Rough figures, taken from calculations and perturbed at random.

Checked the approximate DFT (r2SCAN) ΔE_seg (Si0.5Ge0.5 bulk → interface) for the Si0.5Ge0.5/Ge(001) interface containing H interstitials (impurity sheet density 1.55×10¹⁴ cm⁻²) (remark: the alloy is an ordered stand-in) and got about 0.01 eV.
The approximate DFT (r2SCAN) number for the segregation energy from bulk Si of the Si0.5Ge0.5/Si(001) heterostructure with an interfacial Ge or Si atom replaced by C (impurity sheet density 1.69×10¹⁴ cm⁻²) (remark: the alloy is an ordered stand-in) is 0.00 eV.
Note that the approximate hybrid DFT (HSE06) ΔE_seg (In0.5Al0.5As bulk → interface) for Al- or In-site Ge at the In0.5Al0.5As-on-InP(001) interface (impurity sheet density 1.43×10¹⁴ cm⁻²) is -0.01 eV.
For carbon substituted for germanium or silicon at the interface of Ge grown on Si(001) (impurity sheet density 0.84×10¹⁴ cm⁻²), the approximate DFT (r2SCAN) segregation energy from bulk Si is about -0.02 eV.
For a system consisting of nitrogen substituted for arsenic at the interface of AlAs grown on GaAs(001) (impurity sheet density 1.56×10¹⁴ cm⁻²), the approximate DFT (r2SCAN) ΔE_seg (AlAs bulk → interface) is about -0.07 eV.
If you need the ΔE_seg (AlAs bulk → interface) for Al- or Ga-site B at the AlAs-on-GaAs(001) interface (impurity sheet density 1.56×10¹⁴ cm⁻²), approximate DFT (r2SCAN) gives about -0.2 eV.
The approximate hybrid DFT (HSE06) number for the segregation energy from bulk Si of In in place of Ge or Si at the interface of Si0.5Ge0.5 on Si(001) (1.69×10¹⁴ per cm²) (remark: the alloy is an ordered stand-in) is about -0.31 eV.
For the ΔE_seg (GaAs bulk → interface) of Sc in place of Al or Ga at the interface of Al0.25Ga0.75As on GaAs(001) (0.78×10¹⁴ per cm²), approximate DFT (r2SCAN) yields 0.0 eV.
Evaluating the segregation energy from bulk Si for the Si0.5Ge0.5/Si(111) interface containing Li interstitials (impurity sheet density 1.95×10¹⁴ cm⁻²) (remark: the alloy is an ordered stand-in) with approximate hybrid DFT (HSE06) gives -0.02 eV.
In the approximate hybrid DFT (HSE06) description of antimony substituted for arsenic at the interface of AlAs grown on GaAs(001) (impurity sheet density 1.56×10¹⁴ cm⁻²), the ΔE_seg (GaAs bulk → interface) is -0.06 eV.
